# Neural-network predictions

| Formula | Symmetry | Case | Functional | Work function [eV] |
|---|---|---|---|---|
| Ba3Sr2Ir intermetallic | C2/c | (132) face | ML-r2SCAN+rVV10 | 2.45 |
| scandium iron germanide ScFe4Ge6 | Fmm2 | (111) face | ML-r2SCAN | 4.40 |
| scandium rhodium silicide ScRhSi2 | Pnma | (001) face | ML-r2SCAN | 4.05 |
| Zr4SnC3 | P63/mmc | (10-10) surface | ML-PBEsol | 3.56 |
| praseodymium gallium selenide Pr2GaSe | Cmcm | (001) face | ML-r2SCAN+D4 | 2.91 |
| B2 FeBe | - | (111) face | ML-r2SCAN | 4.52 |
| calcium tantalum oxide CaTa2O4 | Cmcm | (131) face | ML-r2SCAN | 2.82 |
| Ca2Ag4Zn3Al intermetallic | R-3m | (0001) face | ML-r2SCAN | 3.06 |
| Y2Mg3Sn3 intermetallic | P6_3/mcm | (10-10) face | ML-r2SCAN | 3.54 |
| lanthanum lead selenide La5Pb3Se | P6_3/mcm | (10-10) face | ML-r2SCAN | 3.97 |
| Ga2SnBi2 intermetallic | I4/mmm | (112) face | ML-r2SCAN+rVV10 | 4.15 |
| CsTe2O6 | Fd-3m | (100) surface | ML-r2SCAN | 5.06 |